Estimates for ideal, clean interfaces

ML-predicted r2SCAN+rVV10 gives tetragonal Fe2B(001)/cubic Nb3Al2C(100) an ideal work of separation (W_sep) of 4.33 J/m². ML-predicted r2SCAN+rVV10 gives the lithiophosphate-type Li3PO4(010)/Rh(001) interface (remark: this method failed a lab check: a work of adhesion's change between two substrates) a separation work of 0.82 J/m². ML-predicted r2SCAN+rVV10 predicts that rhombohedral LaCuO3(10-14)/perovskite LaRhO3(001) (remark: this method failed a lab check: work of separation) has an ideal work of separation (W_sep) of 3.15 J/m². ML-predicted r2SCAN+rVV10 gives cubic SrS(100)/orthorhombic PtGeSe(010) an ideal work of separation (W_sep) of 0.54 J/m². ML-predicted r2SCAN+rVV10 predicts that δ-Ni2Si(001)/body-centered tetragonal In(110) has an ideal work of separation (W_sep) of 2.39 J/m². ML-predicted r2SCAN+rVV10 predicts that R-3m Sb2Te3(0001) on Pnma LaInO3(110) has an ideal work of separation (W_sep) of 0.33 J/m². ML-predicted r2SCAN+rVV10 gives α-Al(111)/orthorhombic ScGe2(021) an ideal work of separation (W_sep) of 1.89 J/m². ML-predicted r2SCAN+rVV10 predicts that the O-terminated delafossite-type PtCoO2(01−11)/Nb(110) interface (remark: this method has passed no lab check, and failed one on pairs that react) has a separation work of 4.27 J/m². ML-predicted r2SCAN+rVV10 gives hexagonal Co(0001)/CsCl-type NdCd(111) an ideal work of separation (W_sep) of 2.92 J/m². ML-predicted r2SCAN+rVV10 predicts that hexagonal TaS2(0001)/orthorhombic Cu3Ge(100) has an ideal work of separation (W_sep) of 0.97 J/m². ML-predicted r2SCAN+rVV10 gives the Co-terminated FeSi-type CoSi(111)/Li(110) interface (remark: this method has passed no lab check, and failed one on pairs that react) a separation work of 2.34 J/m². ML-predicted r2SCAN+rVV10 gives monoclinic MoO2(010)/tetragonal TaO2(100) an ideal work of separation (W_sep) of 3.19 J/m². ML-predicted r2SCAN+rVV10 predicts that monoclinic TaSb2(001)/cubic ScSb(100) has an ideal work of separation (W_sep) of 1.64 J/m². ML-predicted r2SCAN+rVV10 predicts that I41md NbAs(001) on Cmc21 K2S3(010) (remark: this method failed a lab check: work of separation) has an ideal work of separation (W_sep) of 2.98 J/m². ML-predicted r2SCAN+rVV10 gives tetragonal BaTe2(101)/rhombohedral NiCl2(0001) an ideal work of separation (W_sep) of 0.3 J/m². ML-predicted r2SCAN+rVV10 predicts that Pm-3m BaSnO3(110) on Ibam SiSe2(010) has an ideal work of separation (W_sep) of 0.35 J/m². ML-predicted r2SCAN+rVV10 predicts that fcc Pt(111)/monoclinic HfTe3(001) has an ideal work of separation (W_sep) of 1.51 J/m². ML-predicted r2SCAN+rVV10 predicts that orthorhombic PtSi(101)/AlB2-type YbSi2(10-11) has an ideal work of separation (W_sep) of 2.26 J/m². ML-predicted r2SCAN+rVV10 gives Pm-3m LiTl(100) on Pbam Pb3O4(100) (remark: this method failed a lab check: work of separation) an ideal work of separation (W_sep) of 2.4 J/m². ML-predicted r2SCAN+rVV10 gives trigonal CaMg2As2(0001)/cubic NaF(100) an ideal work of separation (W_sep) of 0.5 J/m². ML-predicted r2SCAN+rVV10 gives P4/mmm FePt(001) on Pmmn Cu3Ge(001) an ideal work of separation (W_sep) of 3.52 J/m². ML-predicted r2SCAN+rVV10 gives tetragonal Ta5Si3(110)/cubic V3Sb(110) an ideal work of separation (W_sep) of 5.22 J/m². ML-predicted r2SCAN+rVV10 gives Pm-3n V3Sb(110) on Fm-3m Au(111) an ideal work of separation (W_sep) of 4.14 J/m². ML-predicted r2SCAN+rVV10 gives the Al-terminated 211 MAX-type Ti2AlN(0001)/Rh(001) interface (remark: this method has passed no lab check, and failed one on pairs that react) a separation work of 5.55 J/m². ML-predicted r2SCAN+rVV10 predicts that Fm-3m PtSn2(110) on P21/m HfS3(001) (remark: this method failed a lab check: work of separation) has an ideal work of separation (W_sep) of 0.42 J/m². ML-predicted r2SCAN+rVV10 predicts that orthorhombic CaAg(010)/orthorhombic RuB2(100) has an ideal work of separation (W_sep) of 2.8 J/m². ML-predicted r2SCAN+rVV10 predicts that I4/mcm Ta2B(101) on I4/mcm CuAl2(101) has an ideal work of separation (W_sep) of 4.66 J/m². ML-predicted r2SCAN+rVV10 gives Fm-3m NbC(100) on P4/mmm PdHg(110) an ideal work of separation (W_sep) of 1.55 J/m². ML-predicted r2SCAN+rVV10 predicts that rhombohedral Ni3Se2(10-11)/defect chalcopyrite ZnIn2Se4(100) (remark: this method failed a lab check: work of separation) has an ideal work of separation (W_sep) of 0.62 J/m². ML-predicted r2SCAN+rVV10 predicts that cubic YIr2(110)/cubic InP(110) (remark: this method failed a lab check: work of separation) has an ideal work of separation (W_sep) of 2.61 J/m². ML-predicted r2SCAN+rVV10 gives cubic LuS(100)/L10 MnPt(001) an ideal work of separation (W_sep) of 2.2 J/m². ML-predicted r2SCAN+rVV10 predicts that cubic SrPd2(111)/orthorhombic LaRh(010) has an ideal work of separation (W_sep) of 1.65 J/m².